# Neural-network predictions

- CaY4O7 (space group C2/c), calcium–yttrium anti-site defect pair, charge: 0: ML-r²SCAN energy to exchange two nearby atoms 0.50 eV
- Ca3Co3TaSi2O14 (space group P321), cobalt–silicon anti-site defect pair, charge: 0: ML-r²SCAN energy to exchange two nearby atoms 1.42 eV
- NiTa2O6 (space group C2/c), Ni and Ta on each other's sites, charge: 0: ML-r²SCAN energy to exchange two nearby atoms 2.18 eV
- Ca2Mg12Al5 (space group R-3m), aluminum–magnesium anti-site defect pair, charge: 0: ML-r²SCAN energy to exchange two nearby atoms -0.02 eV
- Li2ZnC (space group P6_3/mmc), zinc–lithium anti-site defect pair, charge: 0: ML-r²SCAN energy to exchange two nearby atoms 1.21 eV
- V4CO (space group P2/m), C and O on each other's sites, charge: 0: ML-r²SCAN energy to exchange two nearby atoms -0.09 eV
- SiTeSe (space group R-3c), silicon–selenium anti-site defect pair, charge: 0: ML-r2SCAN+rVV10 energy to exchange two nearby atoms 2.77 eV
- LuPtSb (space group F-43m), Pt and Sb on each other's sites, charge: 0: ML-r2SCAN+rVV10 energy to exchange two nearby atoms 5.28 eV
- Sc2CuIn (space group P4/mmm), copper–indium anti-site defect pair, charge: 0: ML-r²SCAN energy to exchange two nearby atoms 0.67 eV
- LaCu2Sn2 (space group P4/nmm), tin–copper anti-site defect pair, charge: 0: ML-r²SCAN energy to exchange two nearby atoms 1.19 eV
- germanium carbide (space group P6_3mc), carbon–germanium anti-site defect pair, charge: 0: ML-r²SCAN energy to exchange two nearby atoms 5.67 eV
- Y6Rh2Sn (space group Immm), rhodium–yttrium anti-site defect pair, charge: 0: ML-r²SCAN energy to exchange two nearby atoms 3.31 eV